Machine-learning estimates, not calculations

Within ML-predicted r²SCAN+rVV10, a Rh(110)/Ba3SnO(100) junction is found to have a work of separation of 2.74 J/m². Within ML-predicted r²SCAN+rVV10, a TiC(100)/HoN(100) junction (remark: this method failed a lab check: work of separation) is found to have a work of separation of 1.27 J/m². P63/mmc Ti2GaC(0001) on P63mc AlN(0001)B was studied in ML-predicted r²SCAN+rVV10 (remark: this method failed a lab check: work of separation), where its work of separation equals 4.83 J/m². Within ML-predicted r²SCAN+rVV10, a Pb(111)/ZnSiO3(100) junction (remark: this method failed a lab check: work of separation) is found to have a work of separation of 0.97 J/m². the rutile-type IrO2(100)/Ta(110) interface was studied in ML-predicted r²SCAN+rVV10 (remark: this method has passed no lab check, and failed one on pairs that react), where its work of separation equals 5.5 J/m². Within ML-predicted r²SCAN+rVV10, a Ta2C(01-11)/AlNbO4(20-1) junction (remark: this method failed a lab check: work of separation) is found to have a work of separation of 1.11 J/m². the FeB-type TiSi(110)/Tl(0001) interface was studied in ML-predicted r²SCAN+rVV10 (remark: this method has passed no lab check, and failed one on pairs that react), where its work of separation equals 1.25 J/m². the B-type pentoxide-type Nb2O5(100)/Li(110) interface was studied in ML-predicted r²SCAN+rVV10 (remark: this method failed a lab check: a work of adhesion's change between two substrates), where its work of separation equals 2.26 J/m². a Ru2Si(001)/TcP3(100) junction was studied in ML-predicted r²SCAN+rVV10 (remark: this method failed a lab check: work of separation), where its work of separation equals 2.92 J/m². Fd-3m LaNi2(100) on P63/mmc Ta3AlC2(0001) was studied in ML-predicted r²SCAN+rVV10, where its work of separation equals 3.8 J/m². Within ML-predicted r²SCAN+rVV10, F-43m InP(100) on R-3m KYS2(10-14) is found to have a work of separation of 0.79 J/m². Within ML-predicted r²SCAN+rVV10, a Hf2Ge(112)/ZrRh3(111) junction is found to have a work of separation of 4.5 J/m². Within ML-predicted r²SCAN+rVV10, a trigonal SiO2(01-11)/LaNbO4(110) junction is found to have a work of separation of 2.17 J/m². I4/mmm In(110) on Pmmn Cu3Al(001) was studied in ML-predicted r²SCAN+rVV10, where its work of separation equals 1.91 J/m². Within ML-predicted r²SCAN+rVV10, a CrO2(100)/TmTl(110) junction is found to have a work of separation of 3.59 J/m². Within ML-predicted r²SCAN+rVV10, a Ca3SnO(100)/La2SiO5(10-1) junction is found to have a work of separation of 0.83 J/m². a ScSi(010)/ZnV2O6(001) junction was studied in ML-predicted r²SCAN+rVV10 (remark: this method failed a lab check: work of separation), where its work of separation equals 1.77 J/m². Within ML-predicted r²SCAN+rVV10, a CoAl(110)/Pd(111) junction is found to have a work of separation of 4.3 J/m². a ThIr5(11-21)/Ba2ZnN2(101) junction was studied in ML-predicted r²SCAN+rVV10 (remark: this method failed a lab check: work of separation), where its work of separation equals 2.06 J/m². Within ML-predicted r²SCAN+rVV10, a Ta5N6(0001)/MgAu(110) junction is found to have a work of separation of 2.28 J/m². a Ta5Si3(101)/CaSb2O6(10-11) junction was studied in ML-predicted r²SCAN+rVV10 (remark: this method failed a lab check: work of separation), where its work of separation equals 3.23 J/m². a Ti3InN(111)/VB(001) junction was studied in ML-predicted r²SCAN+rVV10, where its work of separation equals 4.6 J/m². P63/mmc CuS(0001) on Pm-3m CsPbF3(110) was studied in ML-predicted r²SCAN+rVV10 (remark: this method failed a lab check: work of separation), where its work of separation equals 0.43 J/m². Within ML-predicted r²SCAN+rVV10, a BaF2(110)/t-ZrO2(100) junction is found to have a work of separation of 0.97 J/m².